Surrogate-model predictions for known or invented materials:

[ML-r²SCAN] PdSi29N40 (P1), at 300 K: isotopically pure lattice thermal conductivity = 45 W/(m K)
[ML-r²SCAN] (Ti,Po)O_x-inserted amorphous SiO2/HfO2 at a cation dose of 10.9×10¹⁴ cm⁻² (50% Ti, 50% Po) (remark: a learned potential made the glass; this method failed a lab check; the HfO2 is largely crystalline): threshold shift = -0.729 V
[ML-r²SCAN] Ca6LaSi2As8Pd9 (R3), (0001) surface: work function = 3.63 eV
[ML-r2SCAN0] orthorhombic KPO3 (Pbcm): formation energy = -2.50 eV per atom
[ML-r2SCAN+U] triclinic Rb3NaV4CoO11 (P-1): shear modulus = 20.9 GPa
[ML-HSE06 with spin–orbit coupling] InGaAs (In content 12.5%)/GaPSb (Sb content 31.25%) grown on Ge(110) (remark: this method failed a lab check): electron barrier from the first layer into the second = 0.43 eV
[ML-r2SCAN+rVV10] trigonal Zr7Se12 (P-31m): plasma frequency = 2.60 eV
[ML-r2SCAN+rVV10 with HSE06 band edges] NaO(10-10)/AgYTe2(100) heterostructure, coincidence cell 3: valence offset (film less substrate) = -1.92 eV
[ML-HSE] tetragonal HfTiO4 (I41/a), N replacing O (N_O) (remark: further charges may be stable): transition level above valence band (+1/0) = 1.85 eV
[ML-r2SCAN+rVV10 with HSE06 band edges] Cmcm Y3Ge4(001) on P63/mmc MoS2(0001) (remark: this method failed a lab check): electron barrier = 0.41 eV
[ML-r2SCANh] orthorhombic Be2As2PN5 (Imm2) (remark: without LO-TO splitting): highest zone-center phonon = 1110 cm⁻¹
[ML-r2SCAN+rVV10 with HSE06 band edges] SrTa2O6(100) covered by TiN(100) (remark: this method failed a lab check): electron barrier = 0.06 eV